Estimates, from a fitted model

Columns: ML-estimated atomic volume Ω [Å³/atom]; ML-estimated isotropic shear modulus [GPa]; ML-estimated characteristic Debye temperature [K]
SnIBr | 34 8.7 123
K3VAs2O8 | 15.5 22.0 336
V0.12Cr2.88Pb5F19 | 14.3 23.0 253
AsPt3Si2 | 15.5 56 256
TmAl4Co3O12 | 8.9 136 720
RbErHgTe3 | 35 12.9 133
SrBr2H12S6 | 16.6 5.7 198
NaZr3O3Cl9H4 (space group P-1, triclinic) | 20 9.5 219